Compound, Space group, Functional, E_vac − E_F [eV]
orthorhombic GdNi₂Ga(210) surface, Pnma, ML-DFT-r2SCAN, 3.7